Output of a DFT surrogate for real and hypothetical materials (not simulated directly).

* CoNiTe$_{2}$S$_{4}$ (P2$_{1}$/m): ML-r2SCAN+rVV10 shear modulus 21 GPa
* La$_{3}$Sb$_{5}$O$_{12}$ (I-43m), tin atom occupying an antimony lattice site ($\mathrm{Sn_{Sb}}$): an ML model of the study of a defect (r2SCAN, against HSE06's band edges) (remark: further charges may be stable) defect's formation energy in mid-gap, under the growth that favours it 0.8 eV
* Mg$_{2}$Ir$_{3}$Ge(01-12) surface (R-3m): ML-r2SCAN meta-GGA surface energy 1.6 J/m2
* amorphous Si98Sc2 oxynitride with 33% N: an ML model of a learned potential density 2.6 g/cm³
* KMgGaAs$_{2}$ (P2/m), temperature: 300: ML-r2SCAN meta-GGA mean lattice thermal conductivity with one isotope of each element at 300 K by the Boltzmann equation in r2SCAN 3.2 W/(m K)
* RbZnIn2P3 (I4/m), (121) surface, from the bulk band edges: ML-r2SCAN meta-GGA ionization potential 4.5 eV
* GeSi$_{2}$N$_{4}$ (Cm), sulfur atom occupying a nitrogen lattice site ($\mathrm{S_{N}}$), in the growth regime where the defect forms most readily: ML-r2SCAN with HSE06 band edges (remark: further charges may be stable) formation energy with Fermi level in mid gap 2.9 eV
* amorphous Al54Ta41Si5 oxide: ML-r2SCAN meta-GGA (remark: a learned potential made the glass) predicted gap with tail states 3.8 eV
* a-Al$_{2}$O$_{3}$-Sc$_{2}$O$_{3}$-Ta$_{2}$O$_{5}$-SiO$_{2}$ (molar ratio 55.3:29.1:9.7:5.8): ML-r2SCAN meta-GGA (remark: a learned potential made the glass) formation energy -3.3 eV/atom
* V$_{3}$InGe$_{3}$O$_{15}$ (C2/c): ML-HSE06 hybrid DFT electronic permittivity 3.6
* VLaZn2 (I4mm), (112) surface: ML-r2SCAN meta-GGA work function 3.3 eV
* Cd$_{0.75}$Mg$_{0.25}$Se–GaAs heterointerface on a (001) InP substrate: ML-HSE06 + SOC (remark: this method failed a lab check) electron barrier from the first layer into the second 0.0 eV
* amorphous Si51Sc49 oxide: ML-r2SCAN meta-GGA (remark: a learned potential made the glass) predicted gap with tail states 4.3 eV
* amorphous Al60Mg32Si8 oxide: ML-HSE06 hybrid DFT (remark: a learned potential made the glass) predicted gap with tail states 5.0 eV
* film of crystalline Cu on a-ZrO$_{2}$: ML-r2SCAN meta-GGA (remark: a learned potential made the glass; this method failed a lab check) effective work function 4.2 eV
* PbCr$_{3}$Se$_{3}$ (P6$_{3}$/m): ML-r2SCAN meta-GGA electron effective mass 0.8 m_e